## tetragonal Fe$_{4}$Ge$_{3}$Mo [P4/mmm]
ML-r²SCAN results
maximum integrated spin magnetization within an atomic sphere: 2.59 μ_B

## rhombohedral Cu$_{2}$F$_{20}$Li$_{4}$Na$_{3}$Rb$_{6}$ [R-3m]
ML-r²SCAN results
maximum integrated spin magnetization within an atomic sphere: 0.83 μ_B

## trigonal Cr$_{2}$MnRb$_{2}$Se$_{13}$Sn [P3m1]
ML-r2SCAN+rVV10 results
maximum integrated spin magnetization within an atomic sphere: 3.24 μ_B

## Ti2IrGa [Immm]
ML-r²SCAN results
maximum integrated spin magnetization within an atomic sphere: 0.57 μ_B

## monoclinic LaMgO$_{6}$RuSr [P2/m]
ML-r²SCAN results
maximum integrated spin magnetization within an atomic sphere: 1.51 μ_B

## hexagonal CrInV [P6/mmm]
ML-r²SCAN results
maximum integrated spin magnetization within an atomic sphere: 2.86 μ_B

## monoclinic Al$_{3}$Co$_{2}$Ga$_{2}$Zr$_{4}$ [P2/m]
ML-r²SCAN results
maximum integrated spin magnetization within an atomic sphere: 0.92 μ_B

## tetragonal InMo$_{2}$Pt$_{9}$ [P4/mmm]
ML-r²SCAN results
maximum integrated spin magnetization within an atomic sphere: 1.32 μ_B

## orthorhombic Al$_{5}$MoW$_{6}$ [Cmm2]
ML-r²SCAN results
maximum integrated spin magnetization within an atomic sphere: 0.41 μ_B

## orthorhombic O$_{4}$PbV [Cmcm]
ML-r2SCAN+U results
maximum integrated spin magnetization within an atomic sphere: 0.53 μ_B

## triclinic Bi$_{3}$CrO$_{12}$RhW [P1]
ML-r2SCAN+U results
maximum integrated spin magnetization within an atomic sphere: 1.50 μ_B

## triclinic Cu$_{2}$MnO$_{2}$SSeSn [P-1]
ML-r²SCAN results
maximum integrated spin magnetization within an atomic sphere: 4.04 μ_B